Crystal	Space group	Functional	Predicted minimum direct band gap [eV]
B18H32CdN6O6Cr2	P-1	ML-r²SCAN+rVV10	2.86
Be$_3$Ge$_3$N$_4$	I2$_1$2$_1$2$_1$, orthorhombic	ML-DFT (r2SCAN)	1.10
K$_2$BaPdS$_4$	P$\bar{4}$2$_1$c, tetragonal	ML-hybrid DFT (HSE06)	1.09
Cs$_2$Be$_3$H$_8$	R$\bar{3}$m, rhombohedral	ML-hybrid DFT (HSE06)	5.46